Estimates, from a fitted model

# ML-estimated E_g [eV]
Se3B2: 2.3
barium yttrium oxide (BaY2O4): 5.2
CsZn0.4Cr1.6O6: 2.1
Zn0.6Hg0.4Te: 0.9
Cd0.9Ba0.1O: 2.6
Ag4SiS4: 2.3
Mg3N1.8O0.2: 3.2
K2ErBr5O15: 5.0
copper monofluoride (CuF): 2.6
Co(SnP)3 [P21]: 0.50
Eu2Al2P2S9: 2.6
Tb(AgSe)3: 1.1
Li4O4Sn: 4.7
GdAl2.88Ga0.12B4O12: 7.1
K0.8Rb1.2SrTa2O7 [I4/mmm, tetragonal]: 3.8
KCdH3S2O7: 5.5
Y1.8Sm0.2FeCoO6: 1.5
Al2MoO6: 3.3
Yb2TiZnO6: 3.5
NiAl0.4Ga1.6O4: 3.9
As0.15P0.85H12C4Br: 5.2
Na5LiGe2S7: 3.2
Ag2CrI2O11: 1.8
Te0.49Se0.51: 1.0